# Neural-network predictions

Crystal, Space group, Case, Method, Ionization energy [eV]
CoNbO₄(0 1 0), "P2/c, monoclinic", from the bulk band edges, ML-r²SCAN+U, 7.22
ordered In₀.₅Sc₀.₅N(1 1 0), "I4̄2d, tetragonal", from the bulk band edges, ML-HSE06, 5.23
K₂Cd₇NiSnP₁₈(0 1 0), "P1, triclinic", from the bulk band edges, ML-r²SCAN+rVV10, 4.26
NaNi₃SbO₆(112̄0), "R3̄c, rhombohedral", from the bulk band edges, ML-r²SCAN, 5.69
BaCa2O6, P-31m, "(10-12) surface, from the bulk band edges", ML-r²SCAN, 4.57
Cs₂Pb(SeO₄)₂(0001), "R3̄m, rhombohedral", from the bulk band edges, ML-r²SCAN, 5.14
Sc₂O₃ (scandium oxide), "C2/m, monoclinic", "(0 0 1) facet, from the bulk band edges", ML-HSE06, 7.53
MgV3O7, Pnma, "(101) surface, from the bulk band edges", ML-HSE06, 7.06
La2O3, C2/m, "(20-1) surface, from the bulk band edges", ML-HSE06, 6.38
Co₂Mn₄O₁₁(1 2 1̄), "P1̄, triclinic", from the bulk band edges, ML-r²SCAN, 7.10
RbPt₂S₃(101̄4), "R3̄m, rhombohedral", from the bulk band edges, ML-r²SCAN+rVV10, 5.10
AuPO₄ (gold(III) phosphate), "C2/c, monoclinic", "(0 2 1) facet, from the bulk band edges", ML-r²SCAN, 8.18